Machine-learning estimates for materials that may not exist

[ML-r²SCAN+rVV10] Cs7KSc8Po16 (P-1): formation energy per atom = -1.22 eV atom⁻¹
[ML-r²SCAN] triclinic MnAl3Ge (P-1, no. 2): formation energy per atom = -0.06 eV atom⁻¹